Crystal	Symmetry	System	Theory	Remark	Transition level above valence band (+1/0) [eV]
LaMg3Sb3	R-3	vacant Sb site (Va_Sb)	ML-r2SCAN+rVV10 with HSE06 band edges	further charges may be stable	1.05
CaF2	Pnma	substitutional Y impurity at the Ca site (Y_Ca)	ML-r2SCAN with HSE06 band edges	further charges may be stable	8.58
TaO(AsO4)	P222	vacant O site (Va_O)	ML-DD-RSH-CAM	further charges may be stable	4.06
Cs2NaVO4	P21/m	Cr on V's site	ML-r2SCAN with HSE06 band edges	further charges may be stable	3.00
BAs	F-43m	Si on B's site	ML-r2SCAN with HSE06 band edges	further charges may be stable	1.79
AlNbO4	C2/m	substitutional Cl impurity at the O site (Cl_O)	ML-HSE06	further charges may be stable	4.08
MgWO4	P2/c	vacant O site (Va_O)	ML-HSE06	further charges may be stable	3.75
Zn4TeSe3	P-43m	Se self-interstitial (Se_i)	ML-r2SCAN+rVV10 with HSE06 band edges	further charges may be stable	0.26
Zn2Si2As3Sb	C2	vacant Si site (Va_Si)	ML-HSE06	further charges may be stable	0.22
LiTa3O8	Cmcm	interstitial H atom (H_i)	ML-DD-RSH-CAM	further charges may be stable	5.60
Ba2SnO4	P4_122	substitutional La impurity at the Ba site (La_Ba)	ML-HSE06	further charges may be stable	4.32
CuNiSbS3	P2_12_12_1	substitutional F impurity at the S site (F_S)	ML-r2SCAN with HSE06 band edges	further charges may be stable	0.71